Estimates, from a fitted model

One useful number: Ce2FeB2C3 has an ML-estimated elastic constant C44 of 100 GPa.